ML estimates for known or invented materials:

ML-r2SCAN+rVV10 gives a ZnV2O6(001)/GaSb(110) stack (remark: this method failed a lab check) an interfacial work of separation of 0.41 J/m².
ML-r2SCAN+rVV10 gives Pm-3m NiAl(110) on P63/mmc InSe(0001) (remark: this method failed a lab check) an interfacial work of separation of 0.37 J/m².